monoclinic Ba6AuN3 (10-1) surface in P21/m / ML-DFT-r2SCAN / E_vac − EF: 2.38 eV
rhombohedral Hf2Se3 (11-20) surface in R-3 / ML-DFT-r2SCAN / E_vac − EF: 4.40 eV
tetragonal AlW4Zn3 (211) surface in I4/mcm / ML-DFT-r2SCAN / E_vac − EF: 4.46 eV
tetragonal MoTc4Si3 (105) surface in I4/mcm / ML-DFT-r2SCAN / E_vac − EF: 4.65 eV